Values estimated by a neural network for known or invented materials (not first-principles results):

Compound; Theory; Dipole-induced potential shift at the interface [eV]
Gd₃NbO₇(100) with a rhombohedral Ga₂O₃(101̄1) overlayer; ML-r2SCAN+rVV10; 2.80
Li₂Se(111) with a Nb(100) overlayer, coincidence cell 2; ML-r2SCAN+rVV10; 1.85
CaSe(100) with a Sb₂S₃(100) overlayer; ML-r2SCAN+rVV10; 0.21
Ca₂PI(101̄4) with a BP(100) overlayer, coincidence cell 2; ML-r2SCAN+rVV10; 1.95
ZrSiO₄(100) with a K(110) overlayer, coincidence cell 3; ML-r2SCAN+rVV10; -1.16
BiFeO₃(112̄0) with a ZrN(100) overlayer; ML-r2SCAN+rVV10; -2.56
rhombohedral LaAlO₃(0001) with an AlN(112̄0) overlayer; ML-r2SCAN+rVV10; 1.44
Si₂CN₄(100) with a Pb₂O₃(100) overlayer; ML-r2SCAN+rVV10; -1.47